Estimates, from a fitted model

# ML-estimated band gap energy [eV]; ML-estimated enthalpy of formation [eV per atom]; ML-estimated modulus of compression [GPa]; ML-estimated thermal conductivity [W/(m K)]; ML-estimated Debye temperature [kelvins]
K₀.₅Rb₀.₅Nb₃Te₂O₁₂ 3.50 -2.24 69 1.35 334
BiOBr₀.₁₆I₀.₈₄ 1.70 -1.01 38.1 0.86 149
Sr₄BTaO₈ 4.56 -3.22 93 1.39 375
Mg₀.₉₂Fe₀.₀₈O₂ 2.80 -2.03 118 9.0 660
K₀.₅₆Rb₀.₄₄SnI₃ 1.72 -0.96 13.3 0.314 116
Ag₀.₈Cu₀.₂AlSe₂ 2.61 -0.74 60 0.71 222
Tb₂In₂Sn₂As₂O₅ 1.28 -1.94 77 1.63 269
RbYb₄PrGeS₁₀ 1.97 -1.88 55 1.04 249
Ag0.8Au0.2SbS2 1.67 -0.23 30.3 0.393 172
MgIn₂Te₄ 1.56 -0.59 26.2 1.36 167
Al3ReH9N4Cl13 2.52 -1.07 14.8 1.60 224
Na₂ZrSeO₆ 3.78 -2.16 112 2.87 544
SrIBr 5.54 -2.24 25.4 0.74 156
TeInCl₇ 3.11 -0.91 12.4 0.64 154
K₁₃BaB₅Ir₃O₂₁ 1.59 -2.03 45.7 1.43 284
Gd2Mn3Sb4S11.3Te0.7 1.13 -0.93 46.8 0.74 242
Bi0.52Y0.48VO4 2.60 -2.52 115 2.30 366
Na₀.₉Ag₁.₁CdSnS₄ 2.01 -0.65 42.9 0.91 207
SrMgSnSe₀.₈O₃.₂ 2.70 -2.42 80 2.33 363
Cs₄Cu₃As₉Se₁₇ 1.25 -0.44 19.2 0.62 162
Al₀.₀₀₃Si₀.₀₅₉Sn₀.₀₁₂Ge₀.₉₂₆ 0.71 -0.01 73 9.9 357
Co₁.₅Mn₀.₅Te₃O₈ 3.20 -1.28 46.1 1.65 276
LaCuSe0.08S0.92O 3.05 -2.28 89 2.07 330
Li₀.₈K₁.₂SiO₃ 6.94 -2.78 56 2.14 489
SrTi₃Bi₂O₁₀ 3.32 -2.73 115 1.37 416
PbC₈As₆ 1.73 0.56 27.6 9.3 242
CdMn₀.₀₃In₁.₉₇Se₄ [I-4] 1.68 -0.66 34.3 1.89 184
CsGeO₂ 4.35 -1.89 38.4 1.88 211
GeGdO₃ 4.73 -2.87 132 5.3 392
As₀.₇₅V₀.₂₅O₂ 2.45 -1.65 31.3 2.20 319
MoTe₀.₆Se₁.₄ [Pmn2₁] 1.31 -0.61 46.8 13.3 236
La₀.₉₉Ce₀.₀₁I₃ 3.26 -1.77 24.4 0.69 144